Machine-learning estimates, not calculations

formula  symmetry  case  functional  migration barrier [eV]
Ag  Fm-3m  P migration by the vacancy mechanism, fcc, on Ag's site, paired with a vacancy of Ag  estimated DFT (r2SCAN)  0.53
zinc-blende BN  -  Ca_i diffusion, +2 charge state  ML-hybrid DFT (HSE06)  2.07
AlAs  F-43m  Cl migration by the vacancy mechanism, zinc-blende, on As's site, paired with a vacancy of As, charge +1  ML-estimated DFT (r2SCAN)  2.57
SiC  P63mc  Ni migration by the vacancy mechanism, 4H, on Si's site, paired with a vacancy of Si, charge +2  ML-DFT (r2SCAN)  4.9